## Pa6Co3W2S22 in P2_1
ML-HSE06 results
predicted bandgap: 0.56 eV